These calculated values have been blurred a little, so none is exact

A Sc_Hf substitution beside substitutional F on the O sublattice in polar orthorhombic HfO2 (Pca21) was studied in approximate HSE06, where its energy lowering upon pairing, F_O(+1) + Sc_Hf(0) → F_O–Sc_Hf(+1) equals 0.29 eV.